Every entry in this file is a machine-learned estimate of what the listed functional would return, not a calculated or measured result. Some random noise has been added.

The predicted binding energy Eb (neutral pair from neutral constituents, energy released on pairing) for a H–Y defect pair (H_O–Y_Sn) in rutile SnO₂, using ML-HSE, is 1.17 eV.
Method: ML-HSE; property: pairing energy (neutral defects, > 0 is attractive); structure: the Pd<sub>Si</sub>-As<sub>Si</sub> complex in Si; value: 1.7 eV.
At the ML-r²SCAN level, the film-substrate work of separation (including relaxation, with the impurity remaining on the surface where it is more stable) for the Mo(110)/ScB2(10-11) junction incorporating 11.9 N atoms per square nanometre (remark: not checked against measurements) is 3.7 J/m2.
At the ML-HSE level, the binding energy (positive if bound) for neutral pair from neutral constituents for an O_i-Cr_i pair in h-boron nitride (P63/mmc, hexagonal) is 3.98 eV.
Result for the defect in diamond cubic Si (Fd-3m) made by adding C at an interstitial site to the BV cluster, ML-HSE level, interstitial detachment energy (cost of moving the added interstitial far from the cluster, all species neutral): 5.7 eV.
The table lists the ML-HSE capture energy (drop in energy on adding one neutral interstitial to the neutral cluster) for the vacancy-dopant cluster Ga2V in diamond-cubic Ge (Fd-3m) with an extra Cl atom between lattice sites attached as 3.67 eV.
The relaxed work of adhesion that ML-r²SCAN assigns to the Bi(0001)/MoSi2(101) boundary decorated with a sheet density of 1.1e15 S atoms per cm² (remark: not checked against measurements) is about 0.38 J/m2.
For a system consisting of the In–Ta complex (In_Cd–Ta_Cd) in cubic CdTe, the ML-HSE binding energy (positive if they attract) (between neutral defects) is 0.8 eV.
If you need the solute segregation energy (energy with the dopant at its preferred interface site less that with it in the semiconductor) for an extra W atom between lattice sites at an interface site in the VSi2/Ge(110) stack (remark: an idealized interface), ML-r²SCAN gives -3.55 eV.
